## monoclinic La4GeAsTe2 [No. 10]
ML-r²SCAN+rVV10 results
reflectance (650 nm): 30.4 %

## tetragonal SrAuGe3 [No. 107]
ML-r2SCAN meta-GGA results
reflectance (650 nm): 55.8 %